compound & symmetry & method & result \\
\hline
Ca₄SnP & P4/mmm, No. 123 & ML-r2SCAN+rVV10 & L* (CIELAB colour) 62.6 \\
LuCr₂Si₂C & Immm, No. 71 & ML-DFT-r2SCAN & elastic stiffness C44 91.5 GPa \\
Ba₂PCrO₆ & P3̄m1, No. 164 & ML-r2SCAN shifted to the HSE06 gap & refractive index at 589 nm 1.91 \\
Ba₁₆Sr₂₄Mg₅ & R3̄, No. 148 & ML-DFT-r2SCAN & visible light transmittance of a 10 nm film 56.4 % \\